Surrogate-model predictions

[ML-predicted r²SCAN+rVV10] P63/mmc Zr(0001) on R-3m RbSmS2(0001) (remark: this method failed a lab check: work of separation): interface separation energy = 0.3 J/m^2
[ML-predicted r²SCAN+rVV10] Pt (111) on top of TaN-terminated TaN (10−11) (tungsten carbide type) (remark: this method has passed no lab check, and failed one on pairs that react): work of interfacial separation per unit area = 3.7 J/m^2
[ML-predicted r²SCAN+rVV10] I-4 Cu2ZnGeTe4(100) on I-4 ZnAl2Te4(100): interface separation energy = 1.7 J/m^2
[ML-predicted r²SCAN+rVV10] Cr2AlC (0001) [P63/mmc]/Zr (10-10) [P63/mmc] interface: interface separation energy = 4.5 J/m^2
[ML-predicted r²SCAN+rVV10] LuPd (110) [Pm-3m]/AgInSe2 (110) [I-42d] interface (remark: this method failed a lab check: work of separation): interface separation energy = 1.8 J/m^2
[ML-predicted r²SCAN+rVV10] YPd3 (100) [Pm-3m]/BiSe2 (100) [C2/m] interface (remark: this method failed a lab check: work of separation): interface separation energy = 2.3 J/m^2
[ML-predicted r²SCAN+rVV10] Pm-3m Ba3SnO(111) on R-3m KDyS2(0001) (remark: this method failed a lab check: work of separation): interface separation energy = 0.8 J/m^2
[ML-predicted r²SCAN+rVV10] Cmc21 Cs2Se3(110) on I222 Ag2BaSnS4(010): interface separation energy = 0.5 J/m^2
[ML-predicted r²SCAN+rVV10] Ti2AlC (0001) [P63/mmc]/AgAlSe2 (103) [I-42d] interface (remark: this method failed a lab check: work of separation): interface separation energy = 2.9 J/m^2
[ML-predicted r²SCAN+rVV10] TbHg (100) [Pm-3m]/TiSi2 (111) [Fddd] interface: interface separation energy = 2.8 J/m^2
[ML-predicted r²SCAN+rVV10] Ti2AlC (0001) [P63/mmc]/Bi2Te2Se (0001) [R-3m] interface (remark: this method failed a lab check: work of separation): interface separation energy = 2.4 J/m^2
[ML-predicted r²SCAN+rVV10] ZnRh2O4 (111) [Fd-3m]/CaSO4 (100) [Cmcm] interface: interface separation energy = 0.8 J/m^2
[ML-predicted r²SCAN+rVV10] TiSi2 (010) [Fddd]/Ti3AlN (110) [Pm-3m] interface: interface separation energy = 4.2 J/m^2
[ML-predicted r²SCAN+rVV10] HoN (100) [Fm-3m]/WSe2 (0001) [P63/mmc] interface: interface separation energy = 0.5 J/m^2
[ML-predicted r²SCAN+rVV10] La(001) on TiSi(210) (FeB structure) (remark: this method has passed no lab check, and failed one on pairs that react): work of interfacial separation per unit area = 2.1 J/m^2
[ML-predicted r²SCAN+rVV10] Fe (111) [Im-3m]/Zr3Al3C5 (0001) [P63/mmc] interface: interface separation energy = 2.8 J/m^2